Surrogate-model predictions

Formula  Space group  Case  Theory  Remark  Result
bixbyite In2O3  -  Ca on In's site next to interstitial O  ML-HSE06  -  binding energy (positive if they attract) (Ca_In(-1) + O_i(+2) → Ca_In–O_i(+1)) 1.68 eV
zircon, ZrSiO4  -  interstitial F and Y substituting for Zr on neighbouring sites  ML-predicted HSE06  shallow levels aren't counted  CBM-referenced depth of ε(+1/0) 6.36 eV
HfSiO4  I41/amd  complex of Zr on the Si site and an extra, interstitial F atom  estimated HSE06  -  binding energy (positive if they attract) (between neutral defects) 0.75 eV
CdTe  F-43m  diffusing Ta interstitials in charge state 0, zinc-blende  estimated r2SCAN  -  hopping barrier for long-range diffusion 1.07 eV
diamond cubic Si  Fd-3m  vacancy of Si next to interstitial Be  ML-HSE06  shallow levels aren't counted  position of the 0/-1 level above the VBM 0.94 eV
C-type Sc2O3  -  Sc on O's site next to Sr on Sc's site  ML-predicted HSE06  -  energy lowering upon pairing, Sc_O(0) + Sr_Sc(-1) → Sc_O–Sr_Sc(-1) 0.49 eV
α-Al2O3  -  Ga occupying one Al site in the first coordination shell of Fe occupying one Al site  ML-estimated HSE06  shallow levels aren't counted  -3/-4 thermodynamic level (from VBM) 8.09 eV
wurtzite GaN  P63mc  As_N-Si_N complex  surrogate HSE06  -  binding energy with pair and constituents neutral 0.56 eV
diamond (C)  -  N on C's site next to interstitial Fe  estimated HSE06  -  energy gain upon N_C(0) + Fe_i(0) → N_C–Fe_i(0) 2.81 eV
HfO2  P21/c  In_int, q = +1, monoclinic  ML-estimated r2SCAN  -  kinetic barrier to long-range diffusion 2.22 eV
rock-salt TiN  -  Ni(N) diffusing via V(N)  surrogate r2SCAN  -  hopping barrier for long-range diffusion 4.25 eV
hexagonal La2O3  -  Ta_La-Li_i pair  estimated HSE06  shallow levels aren't counted  -1/-2 level relative to the VBM 5.14 eV